Estimated by a model fitted to DFT

polar orthorhombic hafnium(IV) oxide (Pca2₁), substitutional W impurity at the Hf site adjacent to a substitutional W impurity at the Hf site | ML-predicted HSE06 | binding energy E_b (energy cost of separating the pair) for W(Hf)³⁻ + W(Hf)⁻ -> (W(Hf)–W(Hf))⁴⁻: 0.34 eV
gallium mononitride (GaN), Ga vacancy adjacent to an O interstitial defect | ML-estimated HSE06 | binding energy E_b (energy cost of separating the pair) for V(Ga)³⁻ + Oᵢ⁰ -> (V(Ga)–Oᵢ)³⁻: 1.23 eV